# Machine-learning estimates for known or invented materials (not simulated directly)

Calculations on K3TaTeS3 in P4212 with ML-HSE06 yield a predicted Eg of 2.85 eV. Calculations on CsSrLa2S2F5 in C2/m with ML-r2SCAN yield a rigidity modulus of 26.0 GPa. With ML-r2SCAN+rVV10 with HSE06 band edges, we obtain for F-43m CdTe(110) on F-43m CdSe(100) a barrier height for holes going from CdTe to CdSe of 0.57 eV. Calculations on I4/mmm Ba3In2O6(001) on Fd-3m Si(100) with ML-r2SCAN+rVV10 with HSE06 band edges yield a barrier height for holes going from Ba₃In₂O₆ to Si of -1.79 eV. With ML-HSE06, we obtain for a Li dopant on a Mg site in monoclinic Ag₂MgGeTeSe₃ in Cm (remark: further charges may be stable) a (0/-1) thermodynamic transition level above the valence band edge of 0.07 eV. Calculations on amorphous In₀.₄₆Ta₀.₂₃Sn₀.₂₂Ge₀.₀₉O₁.₈₈₅ with ML-r2SCAN+rVV10 (remark: a learned potential made the glass) yield a formation energy per atom of -2.12 eV atom⁻¹. Calculations on hexagonal NaZn₂Ag₃O₁₀ in P6₃mc with ML-r2SCAN yield an electron effective mass of 1.47 m_0. With ML-r2SCAN+rVV10 with HSE06 band edges, we obtain for Cmcm YSi(010) on F-43m GaAs(110) (remark: this method failed a lab check) an Ec − EF at the interface of 0.88 eV. With ML-r2SCAN, we obtain for the Ag_La + La_Ag antisite pair in tetragonal La₂AgGa in P4/mmm (charge: 0) an antisite pair formation energy (nearby sites) of 1.43 eV. Calculations on 1L MoSi₂N₄/IrO₂(110) with ML-r2SCAN+rVV10 yield an unrelaxed separation energy per unit area of 0.51 J/m2. Calculations on tetragonal ordered Zn₀.₅Cd₀.₅S in P4̄m2 with ML-r2SCAN+rVV10 yield a valence-band hole effective mass of 0.81 m_0. Calculations on monoclinic Ba₃Lu₂In₇RuPt₄ in Cm with ML-r2SCAN yield a predicted Eg of 0.00 eV. Calculations on amorphous La74Zr26 oxide with ML-r2SCAN+rVV10 (remark: a learned potential made the glass) yield a formation energy per atom of -3.71 eV atom⁻¹. Calculations on amorphous Ti₀.₆₅Si₀.₂Hf₀.₁₅O₂ with ML-r2SCAN+rVV10 (remark: a learned potential made the glass) yield a volumetric mass density of 4.42 g/cm^3. Calculations on amorphous As₁₄Te₈₆ with an ML model of a learned potential yield a volumetric mass density of 5.75 g/cm^3. Calculations on tetragonal Tl₂HgGeTe₄ in I4̄2m with ML-r2SCAN+rVV10 (remark: without LO-TO splitting) yield a highest optical phonon frequency at Γ of 219 cm^-1. With an ML model of the study of a defect (r2SCAN, against HSE06's band edges), we obtain for interstitial Co in triclinic Mg₈Cr₇SeO₃₂ in P1̄ (remark: further charges may be stable) a ΔEf of the defect at midgap under optimal growth conditions for its formation of 1.17 eV. With ML-r2SCAN, we obtain for monoclinic Ca₂₄Zn₇VO₃₂ in Cm a predicted Eg of 0.79 eV. Calculations on Cd on Be's site in CdBeSe2 in I-42d (in the growth that favours it most) with ML-r2SCAN with HSE06 band edges (remark: further charges may be stable) yield a formation energy (EF = Eg/2) of 0.27 eV. With ML-r2SCAN+rVV10, we obtain for amorphous Si71N15K14 at 2.428 g/cm³ (remark: a learned potential made the glass) a formation energy per atom of -0.16 eV atom⁻¹. Calculations on orthorhombic cobalt(II) tantalate (CoTa₂O₆) in Pbcn with ML-r2SCAN+U (remark: without LO-TO splitting) yield a highest optical phonon frequency at Γ of 894 cm^-1. Calculations on a Nb₂Se₃/InAlP₂(110) stack with ML-r2SCAN yield an interfacial energy of 0.78 J/m2. With ML-r2SCAN, we obtain for trigonal Al₃GaFe₂O₉ in P3m1 a formation enthalpy of -2.56 eV atom⁻¹. With ML-r2SCAN+rVV10 with HSE06 band edges, we obtain for Im-3m Mo(110) on R-3 MgPdF6(01-12) (remark: this method failed a lab check) an Ec − EF at the interface of 0.93 eV. With ML-r2SCAN, we obtain for cubic CoPbGe in F4̄3m (remark: without LO-TO splitting) a highest optical phonon frequency at Γ of 219 cm^-1. Calculations on the (10-14) surface of Li2MgF4 in R-3m with ML-r2SCAN yield a surface energy per unit area of 0.53 J/m2. Calculations on Al on Si's site in RuSi in P213 with an ML model of the study of a defect (r2SCAN, against HSE06's band edges) (remark: further charges may be stable) yield a ΔEf of the defect at midgap under optimal growth conditions for its formation of 0.42 eV. With ML-r2SCAN, we obtain for a dilute solid solution of strontium in α-aluminium a heat of solution ΔH_sol from the pure element of 1.71 eV. Calculations on cubic YGa₂Mg in Fm3̄m with ML-PBEsol + SOC yield a resistivity ρ at 300 K of 14.0 μΩ-cm. With ML-r2SCAN+rVV10 with HSE06 band edges, we obtain for Pmmn Cu3Sn(001) on P-3m1 Pr2O3(0001) (remark: this method failed a lab check; 4f levels left out) an Ec − EF at the interface of 2.31 eV. With ML-r2SCAN+rVV10, we obtain for the orthorhombic RbBeRhSe₃(0 1 1) surface in Cmcm a surface energy per unit area of 0.48 J/m2. With ML-HSE06, we obtain for Ba3In2HfO8 in P21/c an electronic contribution to the dielectric constant of 3.85.